A fitted model's guesses for known or invented materials (not calculations)

SrZnTe2 in Cm, #8, Zn vacancy, in the growth that favours it most; ML-r²SCAN+rVV10 with HSE06 band edges (remark: further charges may be stable); formation energy with Fermi level in mid gap: 0.37 eV
CsY5Ag6Se11 in P1, #1, Tb substituting for Ag, in the growth that favours it most; ML-r²SCAN+rVV10 with HSE06 band edges (remark: further charges may be stable); formation energy with Fermi level in mid gap: 2.24 eV
NaErO2 in C2/c, Cl on O's site, in the growth that favours it most; ML-r²SCAN with HSE06 band edges (remark: further charges may be stable); formation energy with Fermi level in mid gap: 1.22 eV
Ag3NbS4 in P-43m, N on S's site, in the growth that favours it most; ML-r²SCAN+rVV10 with HSE06 band edges (remark: further charges may be stable); formation energy with Fermi level in mid gap: 3.04 eV